Approximate values from a learned model for possibly hypothetical materials (not calculations).

Task: estimate the ML-r2SCAN+U and HSE06 result for Co4Se3SO16F4 (P2/c).
Answer: ion-clamped dielectric constant 2.84

Task: estimate the ML-r2SCAN result for Sr₂Ca₅O₇ (R3̄m, No. 166).
Answer: electronic contribution to the dielectric constant from r2SCAN 3.49